Learned estimates of DFT results for materials that may not exist (not first-principles results).

1. Au$_{2}$PtAl (Fmmm): ML-r2SCAN meta-GGA states at Fermi level with spin-orbit coupling 0.28 per eV per atom
2. Ca2YMg2ScGa2 (P-3m1): ML-r2SCAN meta-GGA states at Fermi level with spin-orbit coupling 0.50 per eV per atom
3. Sr$_{2}$Co$_{5}$Sb$_{2}$ (P4/mmm): ML-r2SCAN meta-GGA states at Fermi level with spin-orbit coupling 0.52 per eV per atom
4. Mn$_{2}$Nb$_{3}$Cu$_{12}$Si (Imm2): ML-r2SCAN meta-GGA states at Fermi level with spin-orbit coupling 0.44 per eV per atom
5. ZnFe$_{21}$SiGe (P4/mmm): ML-r2SCAN meta-GGA states at Fermi level with spin-orbit coupling 0.58 per eV per atom
6. BaIr$_{2}$P$_{2}$ (C2/c): ML-r2SCAN meta-GGA states at Fermi level with spin-orbit coupling 0.27 per eV per atom
7. Hf$_{3}$CP (Cmcm): ML-r2SCAN meta-GGA states at Fermi level with spin-orbit coupling 0.34 per eV per atom
8. Ta2PtSb7 (C2/m): ML-r2SCAN+rVV10 states at Fermi level with spin-orbit coupling 0.34 per eV per atom